ML estimates for real and hypothetical materials.

Within ML-r2SCAN, orthorhombic Mg₁₁Zn₂₄BeO₃₆ (Fmm2, No. 42) is found to have a formation enthalpy of -2.03 eV/atom.

monoclinic Rh₄MnSn₅ (Cm, No. 8) was studied in ML-r2SCAN, where its formation enthalpy equals -0.42 eV/atom.

BaCu2CoSe4 (Ama2) was studied in ML-PBEsol, where its formation enthalpy equals -0.63 eV/atom.

Within ML-r2SCAN, tetragonal LuYRh₈B₈ (P4̄m2, No. 115) is found to have a formation enthalpy of -0.65 eV/atom.

CaMgZnPbF8 (P21) was studied in ML-r2SCAN, where its formation enthalpy equals -3.30 eV/atom.

orthorhombic Ba₃Au₈ (Immm, No. 71) was studied in ML-r2SCAN, where its formation enthalpy equals -0.68 eV/atom.

Within ML-r2SCAN+rVV10, triclinic Ba₃AsSb (P1, No. 1) is found to have a formation enthalpy of -1.30 eV/atom.

Within ML-r2SCAN, monoclinic Mg₂MnSc₂S₆ (C2/m, No. 12) is found to have a formation enthalpy of -1.78 eV/atom.